Machine-learning estimates, not calculations

ML-estimated r2SCAN+rVV10 gives F-43m YNiBi(110) on P4/nmm BaHCl(001) a work of separation of 0.47 J/m².
ML-estimated r2SCAN+rVV10 gives P63/mmc Ti2AlC(0001) on P63/mmc CrSb(0001) a work of separation of 3.07 J/m².
ML-estimated r2SCAN+rVV10 gives an orthorhombic GeAsSe(001)/cubic PbSe(100) stack a work of separation of 0.3 J/m².
ML-estimated r2SCAN+rVV10 predicts that a cubic LaSn3(100)/cubic Rh(110) stack has a work of separation of 3.77 J/m².
ML-estimated r2SCAN+rVV10 predicts that Cc Cu2SiS3(010) on Pnma Sr3SiO(100) has a work of separation of 1.8 J/m².
ML-estimated r2SCAN+rVV10 predicts that a monoclinic Pd7Se2(10-1)/orthorhombic Cr3C2(001) stack has a work of separation of 3.67 J/m².
ML-estimated r2SCAN+rVV10 gives Fd-3m NdMg2(100) on Pm-3m AuZn(100) a work of separation of 2.67 J/m².
ML-estimated r2SCAN+rVV10 gives P63/mmc Er(0001) on P63/mmc Re(0001) a work of separation of 3.99 J/m².
ML-estimated r2SCAN+rVV10 predicts that Cu(001) on TiSi2(001) (C49 structure) (remark: this method has passed no lab check, and failed one on pairs that react) has a work of separation of 2.98 J/m².
ML-estimated r2SCAN+rVV10 predicts that a rhombohedral Ni3Se2(10-11)/orthorhombic BiF3(010) stack (remark: this method failed a lab check: work of separation) has a work of separation of 0.45 J/m².
ML-estimated r2SCAN+rVV10 predicts that P2/c ScTaO4(110) on C2/m BaBiO3(10-1) has a work of separation of 1.24 J/m².
ML-estimated r2SCAN+rVV10 predicts that a hexagonal Ho(10-10)/tetragonal Fe2B(001) stack has a work of separation of 4.1 J/m².